Surrogate-model predictions

| Formula | Space group | Case | Functional | Result |
|---|---|---|---|---|
| monoclinic HfO2 | P21/c | B on Hf's site next to N on O's site | ML-predicted HSE06 | binding energy (positive if they attract) (B_Hf(+1) + N_O(+4) → B_Hf–N_O(+5)) 3.77 eV |
| diamond cubic Si | - | C on a lattice site paired with P on a lattice site | ML-HSE06 | binding energy (positive if they attract) (C_Si(0) + P_Si(+1) + e⁻ → C_Si–P_Si(0)) -0.09 eV |